Surrogate-model predictions

According to ML-estimated HSE06 hybrid DFT, a pair made of substitutional calcium on the indium site and substitutional tin on the indium site (CaIn–SnIn) in GaInO₄Zn (space group P2/m) (ordered alloy phase) has an Eb (Ca_In× + Sn_In• → (Ca_In–Sn_In)•, positive = bound) of 0.11 eV.